ML-r2SCAN gives a neutral vacant Ir site in HfIr (space group Cmcm, no. 63) (iridium-rich environment) a formation energy of 2.77 eV.
ML-r2SCAN gives TiTe2Pt6 (space group C2/m) a formation enthalpy of -0.43 eV per atom.
ML-r2SCAN gives the Cr–Nb antisite pair in NbCrGe (space group P-62m, no. 189) (charge: 0) a formation energy of a pair of neighbouring anti-site defects of 1.14 eV.
ML-r2SCAN gives the (001) facet of HfZr2N2 (space group C2/m, no. 12) an E_surf of 2.19 J m⁻².
ML-r2SCAN with HSE06's shift gives amorphous Hf0.69B0.17Y0.14O0.738N0.738 (remark: a learned potential made the glass; this method failed a lab check) a predicted Eg (Tauc) of 3.38 eV.
ML-r2SCAN gives the (100) surface of La2SnO2Se3 (space group Pnma) (from the bulk band edges) an IP of 5.14 eV.
ML-r2SCAN with HSE06's shift gives amorphous Si6Se71Te23 (remark: a learned potential made the glass; this method failed a lab check) a predicted Eg (Tauc) of 1.03 eV.
ML-r2SCAN gives the (101) facet of Tb17S24 (space group I-4, no. 82) a meta-GGA (r2SCAN) adsorption energy for *Cl of -2.95 eV.
ML-r2SCAN gives a dilute V solute in Pt (space group Fm-3m) an E_sol relative to the pure solute element of -2.62 eV.
ML-r2SCAN gives Mg2Sc13Ti9Au12 (space group P-1, no. 2) a modulus of rigidity (G) of 43.0 GPa.
ML-r2SCAN+rVV10 with HSE06 band edges gives trigonal SrZn2P2 (0001) covered by cubic AlAs (110) a valence band offset Ev(AlAs) − Ev(SrZn2P2) of -0.32 eV.
ML-r2SCAN gives Li2GaGeC6 (space group P-6m2, no. 187) a formation enthalpy of -0.08 eV per atom.
ML-r2SCAN+rVV10 predicts that LaMn2Zn2Ga3Ag2 (space group Pmma, no. 51) has a bulk elastic modulus of 86 GPa.
ML-r2SCAN+U and HSE06 gives TlFeMo2O8 (space group Pnma) a static εr of 13.2.
ML-r2SCAN+rVV10 with HSE06 band edges gives cubic In2O3 (110) with a hexagonal V2AlC (0001) overlayer (remark: this method failed a lab check) an Ec − EF at the interface of -0.46 eV.
ML-r2SCAN+rVV10 with HSE06 band edges gives Immm LiC(011) on Fm-3m RbBr(100) a valence band offset Ev(LiC) − Ev(RbBr) of 0.56 eV.